These calculated values have been blurred a little, so none is exact

We ran approximate DFT (r2SCAN) on diffusion of the In_C-V_C complex in diamond-cubic carbon (q=-2, unpaired electrons: 1) (remark: r2SCAN's barrier changed by -0.86 eV from the smaller supercell to the larger, so it may not be converged in the cell's size) and found that its migration energy (E_m) for three-dimensional transport is 10.33 eV.
When manganese hopping between interstitial positions in polar orthorhombic hafnia (q=0, unpaired electrons: 1) is calculated with approximate DFT (r2SCAN) (remark: If the spin changes on the way, to 3 unpaired electrons, the barrier in r2SCAN could be as low as 1.61 eV; If the spin changes on the way, to 3 unpaired electrons, the barrier in HSE06 could be as low as 1.47 eV), the E_m along [0 0 1] is 2.72 eV.
We ran approximate DFT (r2SCAN) on Cr migration by the interstitial mechanism in ZnSe [F-43m] (zinc-blende, charge +2, unpaired electrons: 4) and found that its migration energy (E_m) for three-dimensional transport is 0.89 eV.
When zirconium hopping between interstitial positions in zircon-type hafnium orthosilicate (q=+2) is calculated with approximate DFT (r2SCAN), the E_m along [0 0 1] is 0.43 eV.
When argon hopping between interstitial positions in germanium (Ge) (q=0) is calculated with approximate DFT (r2SCAN), the migration energy (E_m) for three-dimensional transport is 0.96 eV.
When fluorine hopping between interstitial positions in rutile stannic oxide (q=+1) is calculated with approximate DFT (r2SCAN), the E_m along [1 1 0] is 1.63 eV.
We ran approximate DFT (r2SCAN) on cobalt hopping between interstitial positions in zinc-blende ZnS (q=+1, unpaired electrons: 2) and found that its migration energy (E_m) for three-dimensional transport is 0.57 eV.
When Co migration by the interstitial mechanism in SrTiO3 [I4/mcm] (tetragonal, charge +3, unpaired electrons: 2) is calculated with approximate DFT (r2SCAN) (remark: If the spin changes on the way, to 4 unpaired electrons, the barrier in HSE06 could be as low as 1.76 eV), the migration energy (E_m) for three-dimensional transport is 1.59 eV.
We ran approximate DFT (r2SCAN) on H migration by the interstitial mechanism in Cu [Fm-3m] (fcc) and found that its migration energy (E_m) for three-dimensional transport is 0.18 eV.
When diffusion of the O_F-V_F complex in fluorite-type calcium fluoride (q=0) is calculated with approximate DFT (r2SCAN), the migration energy (E_m) for three-dimensional transport is 0.12 eV.
We ran approximate hybrid DFT (HSE06) on tin hopping between interstitial positions in ordered zinc-blende SiGe (q=+2) (remark: In r2SCAN, at the highest saddle, a mostly empty level lies below the host's valence edge, so the defect may not quite hold this charge there; At the highest saddle the closed shell isn't the lowest electronic state) and found that its migration energy (E_m) for three-dimensional transport is 1.93 eV.
When hydrogen hopping between interstitial positions in gallium(III) arsenide (GaAs) (q=+1) is calculated with approximate DFT (r2SCAN), the migration energy (E_m) for three-dimensional transport is 1.21 eV.